According to ML-r2SCAN, Bi₂Nd₃Na₅O₁₀ [P1̄] (at a temperature of 300 K) has an isotopically pure lattice thermal conductivity of 1.71 W/(m K).
At the ML-r²SCAN+rVV10 level, the Pt (001)–rock salt-type ZrN (001) interface (remark: this method failed a lab check) shows a work of separation of 4.08 J/m².
According to ML-r²SCAN with hybrid band edges, a-BaO on MoTe₂ monolayer (remark: a learned potential made the glass; this method failed a lab check) has an electron barrier of 2.16 eV.
At the ML-r²SCAN+rVV10 level, amorphous Sb56Si9Se35 (remark: a learned potential made the glass) shows a density of 5.24 g/cm³.
According to ML-r2SCAN, the neutral tin vacancy (V_Sn) in Sn₃Ti₃O [Fd3̄m] (Sn-rich) has a defect formation energy of 0.31 eV.
At the ML-HSE06 level, the In₂MgSiN₄(102) surface [I4̄2m] (from the bulk band edges) shows an ionization potential of 6.00 eV.
At the ML-r2SCAN level, NaIn(SeO4)2 [C2/m] shows a mean electron mass of 0.52 electron masses.
According to ML-r²SCAN with HSE06 band edges, the Be/β-Ga₂O₃ (100) metal-semiconductor junction (remark: this method failed a lab check) has an electron barrier of -0.15 eV.
At the ML model of a dielectric-dependent hybrid + spin-orbit coupling level, the junction between LaGaO₃ and PbHfO₃ grown on BaZrO₃(001) (remark: this method failed a lab check) shows a hole barrier from the first layer into the second of -0.59 eV.
At the ML-HSE06 + spin-orbit coupling level, the junction between ZnO and In₀.₁₈₇₅Al₀.₃₁₂₅Ga₀.₅N grown on GaN(0001) (remark: this method failed a lab check) shows an electron barrier from the first layer into the second of 0.20 eV.
At the ML-r2SCAN level, PtRhP [F4̄3m] shows an energy of formation of -0.54 eV per atom.
According to ML-r²SCAN+rVV10, amorphous germanium-arsenic-tellurium (13 at.% Ge, 16 at.% As and 71 at.% Te) (remark: a learned potential made the glass) has a density of 5.41 g/cm³.
According to ML-HSE06 + spin-orbit coupling, the junction between Cd₀.₅Mg₀.₅S₀.₆₈₇₅Te₀.₃₁₂₅ and InSb grown on InAs₀.₅₆₂₅P₀.₄₃₇₅(110) (remark: this method failed a lab check) has an electron barrier from the first layer into the second of -0.11 eV.
At the ML-HSE06 level, O vacancy in RbPdO [I4/mmm] (remark: further charges may be stable) shows a transition level above valence band (+1/0) of 0.34 eV.
According to ML-r²SCAN+rVV10, amorphous aluminum-nitrogen-hydrogen (74 at.% Al, 18 at.% N and 8 at.% H, 2.479 g/cc) (remark: a learned potential made the glass) has a formation energy of -0.27 eV/atom.
According to ML-r2SCAN, Ni2GaIr [I-4m2] has a bulk modulus of 234 GPa.
According to ML-r²SCAN+rVV10, C₁₅H₉BrCl₂O [P1̄] has a hole mass of 7.4 m_e.
At the ML-r2SCAN level, F-doped Ta at 800 K shows a free energy of segregation to grain boundaries of -1.38 eV.
According to ML-r2SCAN, amorphous gallium-germanium-tellurium-selenium (16 at.% Ga, 29 at.% Ge, 47 at.% Te and 8 at.% Se) (remark: a learned potential made the glass) has a static dielectric constant of 22.2.
At the ML-r2SCAN level, amorphous Fe43B28Si29 (remark: a learned potential made the glass) shows a density of 5.92 g/cm³.
At the ML-r2SCAN level, a-SiO₂/(In,Sn)O_x/a-HfO₂ (In:Sn = 50:50 in the interlayer) (remark: a learned potential made the glass; this method failed a lab check; the HfO2 is largely crystalline) shows a threshold shift of -0.083 V.
According to ML-r²SCAN+rVV10, K2PuI4Br2 [C2/m] has a hole mass of 1.51 m_e.
According to ML-r2SCAN, a V₃Be gate electrode on a-SiO₂ (remark: a learned potential made the glass) has a unrelaxed work of separation of 2.35 J/m².
At the ML-r2SCAN level, Ga₂Ba₃ [C2/c] shows a resistivity at 300 K of 201 μΩ cm.
At the ML-r²SCAN+rVV10 level, In₂CaRb₂Cs₂As₄ [C222₁] shows an energy of formation of -0.73 eV per atom.
At the ML-r²SCAN with hybrid band edges level, a-Dy₀.₆Hf₀.₄O₁.₄₆N₀.₁₆ on Ge₇Sn (remark: a learned potential made the glass; this method failed a lab check; 4f levels left out) shows an electron barrier of 2.90 eV.
At the ML-r²SCAN+rVV10 level, RbCsB₂Sb₃Cl₁₇ [P2₁/c] (remark: without LO-TO splitting) shows a top optical phonon of 765 cm⁻¹.
At the ML-r2SCAN level, a-Al-Mg-Si-O (cation ratio Al:Mg:Si = 51:37:12) (remark: a learned potential made the glass) shows a formation energy of -3.01 eV/atom.
At the ML-r2SCAN level, a crystalline IrAlN₂ gate electrode on a-HfO₂, with 4.5 interfacial O atoms per nm² (remark: a learned potential made the glass; this method failed a lab check) shows an effective work function of 4.73 eV.
According to ML-r2SCAN, In₅Ti₂Hf₅ [P4₂/nmc] has a predicted band gap of 0.00 eV.
According to ML-r2SCAN, SmLiP₄O₁₂ [C2/c] has a mean electron mass of 0.55 electron masses.
According to ML-r²SCAN+rVV10 with HSE06 band edges, BeS (110) deposited on MgTe (101̄0) has a valence offset (film less substrate) of -1.20 eV.